Estimated by a model fitted to DFT

{"formula": "wurtzite ZnO", "sg": "P6₃mc, No. 186", "case": "Ga–Zn complex (Ga(Zn)–Znᵢ)", "xc": "surrogate HSE", "remark": "shallow levels aren't counted", "(3+/1+) CTL above the VBM [eV]": 2.27}
{"formula": "beta-Si3N4", "sg": "P63/m", "case": "La on Si's site next to P on Si's site", "xc": "ML-HSE", "E_bind (positive = bound) for (La(Si)-P(Si))²⁻ formed from La(Si)¹⁻ + P(Si)¹⁻ [eV]": 0.28}
{"formula": "ordered Hf₀.₅Zr₀.₅O₂", "sg": "Pc, No. 7", "case": "Cu–Si complex (Cu(Zr)–Si(Zr)), ordered alloy", "xc": "estimated HSE", "remark": "shallow levels aren't counted", "(2+/1+) CTL below the CBM [eV]": 5.13}
{"formula": "rutile TiO2", "sg": "P42/mnm", "case": "Be on Ti's site next to Si on Ti's site", "xc": "estimated HSE", "remark": "shallow levels aren't counted", "(1+/0) CTL above the VBM [eV]": 0.47}
{"formula": "zircon-type HfSiO₄", "case": "interstitial Nb (Nbᵢ) diffusion, q=+2", "xc": "estimated r²SCAN", "migration barrier [eV]": 0.51}
{"formula": "m-HfO₂", "case": "I–vacancy complex (I(O)–Vac(Hf))", "xc": "ML-HSE", "E_bind (positive = bound) for (I(O)-Vac(Hf))¹⁻ formed from I(O)¹⁺ + Vac(Hf)²⁻ [eV]": 5.21}
{"formula": "diamond (C)", "case": "Na–P complex (Na(C)–P(C))", "xc": "ML-estimated HSE", "E_bind (positive = bound) for (Na(C)-P(C))¹⁻ formed from Na(C)²⁻ + P(C)¹⁺ [eV]": 2.98}
{"formula": "3C-SiC", "sg": "F-43m", "case": "Be on Si's site next to interstitial F", "xc": "ML-predicted HSE", "E_bind (positive = bound) for (Be(Si)-Fᵢ)¹⁻ formed from Be(Si)⁰ + Fᵢ¹⁻ [eV]": 2.26}
{"formula": "wurtzite AlN", "case": "Be–N complex (Be(Al)–Nᵢ)", "xc": "estimated HSE", "remark": "shallow levels aren't counted", "(1+/0) CTL above the VBM [eV]": 1.36}
{"formula": "fcc Ni", "case": "S–vacancy pair moving on the Ni sublattice", "xc": "surrogate r²SCAN", "migration barrier [eV]": 1.08}
{"formula": "tetragonal ZrO₂", "case": "Mo–vacancy pair moving on the Zr sublattice, q=-2", "xc": "ML-predicted HSE", "migration barrier [eV]": 3.57}
{"formula": "hexagonal La₂O₃", "case": "C–vacancy complex (C(O)–Vac(O))", "xc": "estimated HSE", "E_bind (positive = bound) for (C(O)-Vac(O))²⁺ formed from C(O)⁰ + Vac(O)²⁺ [eV]": 0.52}
{"formula": "theta-Al2O3", "sg": "C2/m", "case": "Mg on Al's site next to P on Al's site", "xc": "ML-predicted HSE", "E_bind (positive = bound) for Fermi energy at the conduction band edge [eV]": -0.59}
{"formula": "GeO2", "sg": "P3121", "case": "H migration by the interstitial mechanism, α-quartz, charge -1", "xc": "ML-estimated r²SCAN", "migration barrier [eV]": 0.59}
{"formula": "Si-I", "case": "Mo–Co complex (Mo(Si)–Coᵢ)", "xc": "ML-predicted HSE", "E_bind (positive = bound) for (Mo(Si)-Coᵢ)⁰ formed from Mo(Si)⁰ + Coᵢ⁰ [eV]": 0.51}
{"formula": "2H-MoS₂", "case": "Ni–vacancy complex (Ni(Mo)–Vac(Mo))", "xc": "ML-HSE", "E_bind (positive = bound) for (Ni(Mo)-Vac(Mo))²⁻ formed from Ni(Mo)¹⁻ + Vac(Mo)¹⁻ [eV]": 0.83}
{"formula": "alpha-quartz SiO₂", "sg": "P3₂21, No. 154", "case": "As–Si complex (As(Si)–Siᵢ)", "xc": "ML-estimated HSE", "E_bind (positive = bound) for (As(Si)-Siᵢ)¹⁺ formed from As(Si)¹⁻ + Siᵢ²⁺ [eV]": 5.03}
{"formula": "wurtzite GaN", "sg": "P63mc", "case": "B on Ga's site next to B on Ga's site", "xc": "surrogate HSE", "E_bind (positive = bound) for (B(Ga)-B(Ga))¹⁺ formed from B(Ga)⁰ + B(Ga)¹⁺ [eV]": 0.51}
{"formula": "garnet Al₅Y₃O₁₂", "case": "interstitial Ru (Ruᵢ) diffusion, q=+3", "xc": "estimated HSE", "migration barrier [eV]": 1.38}
{"formula": "cubic GaAs", "case": "Cl–Se complex (Cl(As)–Se(As))", "xc": "surrogate HSE", "remark": "shallow levels aren't counted", "(3+/1+) CTL above the VBM [eV]": 0.61}
{"formula": "ceria (CeO₂)", "sg": "Fm-3m, No. 225", "case": "Si–Zr complex (Si(Ce)–Zr(Ce))", "xc": "estimated HSE", "remark": "shallow levels aren't counted", "(1+/0) CTL below the CBM [eV]": 2.67}
{"formula": "h-BN", "sg": "P63/mmc", "case": "Li on B's site next to Se on N's site", "xc": "estimated HSE", "E_bind (positive = bound) for neutral defects [eV]": 5.94}
{"formula": "zincblende ZnSe", "sg": "F-43m, No. 216", "case": "Be–Na complex (Be(Zn)–Na(Zn))", "xc": "estimated HSE", "E_bind (positive = bound) for Fermi energy at mid-gap [eV]": 0.16}
{"formula": "zincblende Si₀.₅Ge₀.₅", "sg": "F-43m, No. 216", "case": "Zn–N complex (Zn(Si)–Nᵢ), ordered alloy", "xc": "ML-predicted HSE", "E_bind (positive = bound) for (Zn(Si)-Nᵢ)⁰ formed from Zn(Si)¹⁻ + Nᵢ¹⁺ [eV]": 0.89}